According to ML-HSE06 + SOC, the Zn0.125Cd0.875S0.1875Se0.5Te0.3125/MgSe heterojunction, strained to ZnTe (110) (remark: this method failed a lab check) has a valence band step from MgSe to Zn0.125Cd0.875S0.1875Se0.5Te0.3125 of 1.14 eV.
According to ML-HSE06 + SOC, In0.5625Al0.4375As0.25P0.75/In0.3125Al0.25Ga0.4375As on ZnSe0.3125Te0.6875(110) (remark: this method failed a lab check) has a valence band step from In0.3125Al0.25Ga0.4375As to In0.5625Al0.4375As0.25P0.75 of -0.38 eV.
At the ML-HSE06 + SOC level, the ZnMgSe (43.75% Zn)/Al0.6875Ga0.3125As0.1875Sb0.8125 heterojunction, strained to In0.625Al0.375As (001) (remark: this method failed a lab check) shows a valence band step from Al0.6875Ga0.3125As0.1875Sb0.8125 to Zn0.4375Mg0.5625Se of -1.82 eV.
According to ML-HSE06 + SOC, In0.5625Ga0.4375As0.8125Sb0.1875/In0.125Ga0.875As0.1875Sb0.8125 on InP(001) (remark: this method failed a lab check) has a valence band step from In0.125Ga0.875As0.1875Sb0.8125 to In0.5625Ga0.4375As0.8125Sb0.1875 of -0.47 eV.
At the ML-HSE06 + SOC level, In0.8125Ga0.1875P/AlP on In0.25Al0.75As(110) (remark: this method failed a lab check) shows a valence band step from AlP to In0.8125Ga0.1875P of 0.35 eV.
At the ML-HSE06 + SOC level, the GaP/MgS heterojunction, strained to InP (001) (remark: this method failed a lab check) shows a valence band step from MgS to GaP of 2.11 eV.
At the ML-HSE06 + SOC level, the AlGaAs (6.25% Al)/GaAs heterojunction, strained to In0.25Al0.75Sb (001) (remark: this method failed a lab check) shows a valence band step from GaAs to Al0.0625Ga0.9375As of -0.03 eV.
At the ML-HSE06 + SOC level, the InGaP (25% In)/Zn0.4375Mg0.5625S0.6875Te0.3125 heterojunction, strained to InP (110) (remark: this method failed a lab check) shows a valence band step from Zn0.4375Mg0.5625S0.6875Te0.3125 to In0.25Ga0.75P of 0.58 eV.
At the ML-HSE06 + SOC level, the Hg0.25Cd0.6875Mg0.0625Te/InAlSb (81.25% In) heterojunction, strained to InP0.4375Sb0.5625 (001) (remark: this method failed a lab check) shows a valence band step from In0.8125Al0.1875Sb to Hg0.25Cd0.6875Mg0.0625Te of -0.51 eV.
According to ML-HSE06 + SOC, the ZnSSe (68.75% Se)/Cd0.5625Mg0.4375S0.9375Te0.0625 heterojunction, strained to InP (001) (remark: this method failed a lab check) has a valence band step from Cd0.5625Mg0.4375S0.9375Te0.0625 to ZnS0.3125Se0.6875 of 0.55 eV.
At the ML-HSE06 + SOC level, the In0.5Ga0.5As0.5625P0.4375/AlGaSb (6.25% Al) heterojunction, strained to GaAs (001) (remark: this method failed a lab check) shows a valence band step from Al0.0625Ga0.9375Sb to In0.5Ga0.5As0.5625P0.4375 of -1.17 eV.
According to ML-HSE06 + SOC, the Ge/GaPSb (43.75% Sb) heterojunction, strained to GaAs (001) (remark: this method failed a lab check) has a valence band step from GaP0.5625Sb0.4375 to Ge of 0.26 eV.
According to ML-HSE06 + SOC, the ZnCdS (50% Zn)/InGaAs (56.25% In) heterojunction, strained to InP (001) (remark: this method failed a lab check) has a valence band step from In0.5625Ga0.4375As to Zn0.5Cd0.5S of -1.24 eV.
At the ML-HSE06 + SOC level, the HgZnS (31.25% Hg)/In0.5Ga0.5As0.875Sb0.125 heterojunction, strained to GaAs (110) (remark: this method failed a lab check) shows a valence band step from In0.5Ga0.5As0.875Sb0.125 to Hg0.3125Zn0.6875S of -1.53 eV.
At the ML-HSE06 + SOC level, the ZnCdSe (68.75% Zn)/ZnS heterojunction, strained to Zn0.6875Cd0.3125Se (001) (remark: this method failed a lab check) shows a valence band step from ZnS to Zn0.6875Cd0.3125Se of 0.32 eV.
According to ML-HSE06 + SOC, GaAs0.5Sb0.5/Al0.0625Ga0.9375Sb on InAs(001) (remark: this method failed a lab check) has a valence band step from Al0.0625Ga0.9375Sb to GaAs0.5Sb0.5 of -0.09 eV.
At the ML-HSE06 + SOC level, the GaSb/InAsP (56.25% P) heterojunction, strained to InP (001) (remark: this method failed a lab check) shows a valence band step from InAs0.4375P0.5625 to GaSb of 1.00 eV.
At the ML-HSE06 + SOC level, the InGaAs (75% In)/Zn0.3125Cd0.375Mg0.3125S0.6875Se0.3125 heterojunction, strained to AlAs0.25Sb0.75 (001) (remark: this method failed a lab check) shows a valence band step from Zn0.3125Cd0.375Mg0.3125S0.6875Se0.3125 to In0.75Ga0.25As of 1.21 eV.
According to ML-HSE06 + SOC, the AlGaSb (50% Al)/InGaP (37.5% In) heterojunction, strained to In0.5Ga0.5P (001) (remark: this method failed a lab check) has a valence band step from In0.375Ga0.625P to Al0.5Ga0.5Sb of 1.32 eV.
At the ML-HSE06 + SOC level, the InGaSb (6.25% In)/InGaP (87.5% In) heterojunction, strained to GaSb (110) (remark: this method failed a lab check) shows a valence band step from In0.875Ga0.125P to In0.0625Ga0.9375Sb of 0.82 eV.
According to ML-HSE06 + SOC, In0.125Al0.5625Ga0.3125As/In0.375Ga0.625P on GaAs(001) (remark: this method failed a lab check) has a valence band step from In0.375Ga0.625P to In0.125Al0.5625Ga0.3125As of 0.19 eV.
According to ML-HSE06 + SOC, the AlAsSb (50% Sb)/AlAsSb (81.25% Sb) heterojunction, strained to GaSb (001) (remark: this method failed a lab check) has a valence band step from AlAs0.1875Sb0.8125 to AlAs0.5Sb0.5 of -0.10 eV.
According to ML-HSE06 + SOC, the In0.5Ga0.5As0.0625Sb0.9375/AlAsSb (93.75% Sb) heterojunction, strained to GaAs (110) (remark: this method failed a lab check) has a valence band step from AlAs0.0625Sb0.9375 to In0.5Ga0.5As0.0625Sb0.9375 of 0.65 eV.
At the ML-HSE06 + SOC level, In0.625Ga0.375P/In0.5625Ga0.4375As0.3125P0.6875 on Al0.25Ga0.75As(001) (remark: this method failed a lab check) shows a valence band step from In0.5625Ga0.4375As0.3125P0.6875 to In0.625Ga0.375P of -0.21 eV.
According to ML-HSE06 + SOC, AlSb/Al0.75Ga0.25Sb on InAs(001) (remark: this method failed a lab check) has a valence band step from Al0.75Ga0.25Sb to AlSb of -0.12 eV.
At the ML-HSE06 + SOC level, the In0.0625Al0.875Ga0.0625Sb/Al0.5Ga0.5As0.3125Sb0.6875 heterojunction, strained to In0.55Ga0.45As (001) (remark: this method failed a lab check) shows a valence band step from Al0.5Ga0.5As0.3125Sb0.6875 to In0.0625Al0.875Ga0.0625Sb of 0.13 eV.
According to ML-HSE06 + SOC, the GaAsSb (62.5% Sb)/In0.125Al0.3125Ga0.5625Sb heterojunction, strained to GaAs (001) (remark: this method failed a lab check) has a valence band step from In0.125Al0.3125Ga0.5625Sb to GaAs0.375Sb0.625 of -0.27 eV.
According to ML-HSE06 + SOC, In0.625Al0.0625Ga0.3125Sb/In0.625Al0.0625Ga0.3125As on AlSb(001) (remark: this method failed a lab check) has a valence band step from In0.625Al0.0625Ga0.3125As to In0.625Al0.0625Ga0.3125Sb of 0.56 eV.
According to ML-HSE06 + SOC, the AlSb/Al0.6875Ga0.3125As0.4375Sb0.5625 heterojunction, strained to InAs (110) (remark: this method failed a lab check) has a valence band step from Al0.6875Ga0.3125As0.4375Sb0.5625 to AlSb of 0.07 eV.
According to ML-HSE06 + SOC, the In0.25Al0.125Ga0.625N/AlGaN (62.5% Al) heterojunction, strained to Al0.375Ga0.625N (0001) (remark: this method failed a lab check) has a valence band step from Al0.625Ga0.375N to In0.25Al0.125Ga0.625N of 0.67 eV.
At the ML-HSE06 + SOC level, the SiGe (90.625% Ge)/SiGe (6.25% Ge) heterojunction, strained to Si0.5Ge0.5 (001) (remark: this method failed a lab check) shows a valence band step from Si0.9375Ge0.0625 to Si0.09375Ge0.90625 of 0.66 eV.
According to ML-HSE06 + SOC, the ZnCdSe (87.5% Zn)/ZnCdSe (50% Zn) heterojunction, strained to Zn0.875Cd0.125Se (001) (remark: this method failed a lab check) has a valence band step from Zn0.5Cd0.5Se to Zn0.875Cd0.125Se of -0.07 eV.